These calculated values have been blurred a little, so none is exact.

The entry for Mg at the Ti position neighboring a vacancy on the O sublattice (MgTi–VO) in rutile TiO₂ (P4₂/mnm) (remark: sensitive to the host's soft mode) records the approximate r²SCAN minimum energy found with respect to the nearest pair for charge 0 and defect–defect distance 4.57 Å as 0.17 eV.
Here the E_seg (relative to bulk In₀.₅Al₀.₅As) for Sc in place of Al, Ga or In at the interface of In0.5Al0.5As on In0.5Ga0.5As(001) (1.44×10¹⁴ per cm²) is given by approximate HSE as about -0.04 eV.
Applied to C at the N position neighboring Ca at the Al position (CN–CaAl) in wurtzite AlN (remark: C_N–Ca_Al(+4) may not be converged), approximate PBE0 gives the pairing energy ((C(N)–Ca(Al))⁴⁺ formed from C(N)³⁺ + Ca(Al)¹⁺, energy cost of separating the pair) as 3.55 eV.
The approximate r²SCAN data give the impurity-vacancy binding energy (positive for attraction) for the Ag–vacancy pair moving on the Ni sublattice in fcc Ni as about 0.3 eV.
Here the (1+/0) charge transition level above the VBM for Lu on Hf's site in HfO2 (Pca21) (remark: the host may rearrange around Lu_Hf(+1)) is given by approximate PBE0 as 1.34 eV.
This section concerns the In₀.₂₅Ga₀.₇₅As/GaAs(001) heterojunction with an interfacial Te_As defect (1.56×10¹⁴ per cm²), whose energy on the As site in the eighth atomic layer of GaAs relative to the main interface site in approximate r²SCAN is about 0.12 eV.
The short answer is that the approximate r²SCAN+rVV10 with HSE06 band edges VBO (BiOBr − Mo₀.₂₅W₀.₇₅Te₂) for a MoₓW₁₋ₓTe₂ (x = 0.25)/BiOBr van der Waals heterostructure (remark: unreliable, as it has next to no gap; this method failed a lab check: barrier for holes) is about -3.2 eV.
[approximate r²SCAN] The (1+/1−) charge transition level above the VBM for substitutional P neighboring substitutional Si (PC–SiC) in C (Fd3̄m) is about 3.75 eV.
Here the minimum energy found with respect to the nearest pair for charge 0 and defect–defect distance 4.71 Å for substitutional Bi neighboring substitutional In (BiGe–InGe) in diamond-cubic Ge (Fd3̄m) is given by approximate r²SCAN as about 0.4 eV.
Turning to C at the B position neighboring a N antisite on the B site (CB–NB) in hexagonal BN (remark: some electrons of C_B–N_B(-2) may be the host's own), the approximate PBE0 (1−/2−) charge transition level above the VBM amounts to 5.23 eV.
For the ΔE_m for migration in the (0 0 1) plane of interstitial Br diffusion in bulk 2H-WS₂ (1+ charge state), approximate r²SCAN yields about 0.3 eV.
